Rough figures, taken from calculations and perturbed at random.

According to approximate r²SCAN+rVV10 with HSE06 band edges, the Φ_Bp for the Rh(110)–ML MoSSe (Se side down) interface (remark: this method failed a lab check: a barrier's change between two contacts, against spectra) equals about 1.5 eV.
If you need the Φ_Bp for a Fm-3m ErAs(100) contact to Fm-3m PbS(100) (remark: this method failed a lab check: a barrier's change between two metals on one substrate; 4f levels left out), approximate r²SCAN+rVV10 with HSE06 band edges gives 1.0 eV.
Result for an I4/mmm WSi₂(001) contact to P-4m2 AlInAs₂(100) [zincblende (110)] (remark: this method failed a lab check: a barrier's change between two metals on one substrate), approximate r²SCAN+rVV10 with HSE06 band edges level, Φ_Bp: 0.49 eV.
The approximate r²SCAN with hybrid band edges valence band offset (VBO, hole barrier) for the amorphous Ga₀.₆Si₀.₄O₁.₄₆N₀.₁₆/GaN heterojunction (remark: a learned potential made the glass) is about 1.12 eV.
As for an YIr₂/GaN(10-10) stack (remark: this method failed its lab check), the Φ_Bp with approximate r²SCAN with HSE06 band edges comes out at 1.9 eV.
With the approximate r²SCAN+rVV10 with HSE06 band edges functional, the Φ_Bp for a P4/mmm FePt(100) contact to C2/m Lu₂Si₂O₇(110) (remark: this method failed a lab check: a barrier's change between two metals on one substrate) works out to 4.9 eV.
With exchange and correlation described by approximate r²SCAN with HSE06 band edges, the Φ_Bp for a Ta₂Si/AlN(000-1) stack (remark: this method failed its lab check) is 3.44 eV.
In the approximate r²SCAN+rVV10 with HSE06 band edges description of a Fm-3m ErSb(100) contact to Fm-3m SrPo(100) (remark: this method failed a lab check: a barrier's change between two metals on one substrate; 4f levels left out), the Φ_Bp is about 0.3 eV.
Approximate r²SCAN with HSE06 band edges | La2Ni3 on In2AsP(001) (remark: this method failed its lab check) | Φ_Bp | about 1.52 eV
In the case of a Fm-3m YB₁₂(110) contact to Fd-3m Ca₂Nb₂O₇(110) (remark: this method failed a lab check: a barrier's change between two metals on one substrate), the Φ_Bp from approximate r²SCAN+rVV10 with HSE06 band edges is about 3.2 eV.
For Cmmm Nb5B6(010) on Pm-3m CsBr(110) (remark: this method failed a lab check: a barrier's change between two metals on one substrate), approximate r²SCAN+rVV10 with HSE06 band edges gives the Φ_Bp as 4.67 eV.
For the Φ_Bp of a TiCu₂Al/ZnTe(001) stack (remark: this method failed its lab check), approximate r²SCAN with HSE06 band edges yields about 1.2 eV.
The approximate r²SCAN+rVV10 with HSE06 band edges functional places the Φ_Bp for I4/mmm WSi2(101) on P-3m1 BaMg2Sb2(0001) (remark: this method failed a lab check: a barrier's change between two metals on one substrate) at 0.8 eV.
Going by approximate r²SCAN with hybrid band edges, the valence band offset (VBO, hole barrier) for the amorphous Hf₀.₆Si₀.₄O₁.₇₁N₀.₁₉/4H-SiC heterojunction (remark: a learned potential made the glass) should be 1.88 eV.
Approximate r²SCAN+rVV10 with HSE06 band edges Φ_Bp for a P6₃/mmc Ti₃Al(10-10) contact to P6₃/mmc MoTe₂(0001) (remark: this method failed a lab check: a barrier's change between two metals on one substrate): about 0.85 eV.
System: a Fm-3m Ag(111) contact to Pbcn BiVO₄(001) (remark: this method failed a lab check: a barrier's change between two metals on one substrate); functional: approximate r²SCAN+rVV10 with HSE06 band edges; Φ_Bp: about 3.1 eV.
